We used a machine-learned model to estimate what the named method would give for every value below; these are not calculations or measurements. Some random noise has been added.

The ML-estimated HSE06 complex binding energy (sum of the two neutral formation energies minus that of the neutral pair) for P on the O sublattice and Cr on the Sn sublattice in adjacent positions in the rutile SnO2 lattice is 1.0 eV.
Within ML-estimated HSE06, the pairwise binding energy for N at a site normally held by O as a nearest neighbour of Au on the Be sublattice in BeO (remark: all defects neutral) comes to 2.4 eV.
The neutral-state binding energy obtained with ML-estimated HSE06 for a pair of adjacent defects in La2O3 (P-3m1) comprising Bi on the O sublattice and a single Au interstitial is 1.7 eV.
Result for the Se_O substitutional defect and an extra Zr atom between lattice sites on neighbouring sites in BeO (P63mc), ML-estimated HSE06 level, pair dissociation energy (energy needed to split the neutral pair into isolated neutral defects): about 0.61 eV.
For a pair of adjacent defects in BN (P63/mmc) comprising Nb occupying one B site and the Na interstitial, ML-estimated HSE06 gives the pair dissociation energy (energy needed to split the neutral pair into isolated neutral defects) as about 1.6 eV.
Note on a pair of adjacent defects in zinc-blende GaP comprising substitutional Ti on the Ga site and interstitial Co: binding energy (cost of moving the two defects far apart, all species neutral) with ML-estimated HSE06 is 1.2 eV.
Within ML-estimated HSE06, the defect-pair binding energy for polar orthorhombic HfO2 with substitutional C on the Hf site sitting right next to the Ru-on-Hf substitution (remark: all defects neutral) comes to 0.5 eV.
